At the ML-r2SCAN+rVV10 level, HoMg (100) (Pm-3m)/Ta3AlC2 (0001) (P6_3/mmc) shows a contact potential of -1.96 eV.